amorphous Zn₀.₆₂Ta₀.₂₈Zr₀.₁O₁.₅₂ by ML-r²SCAN+rVV10 (remark: a learned potential made the glass) -> Young's modulus 97 GPa